According to ML-r²SCAN+rVV10, Zn₄In₃Hg₄ in #71 has a states at Fermi level with spin-orbit coupling of 0.334 per eV per atom.

At the ML-r2SCAN level, Hf4C3 in R3m shows a width of hyperbolic range of 0.000 eV.

According to ML-r²SCAN + SOC, Na2SnCl6 in P-31m has a valence spin splitting coefficient α of 0.0000 eV Å.

At the ML-r2SCAN level, Zn8MgSc3Nb4O24 in Pm-3m shows a volume of 11.6 Å³ per atom.